At the ML-r2SCAN+rVV10 level, a dilute W impurity in Bi (R-3m) shows a heat of solution from its element of 3.96 eV.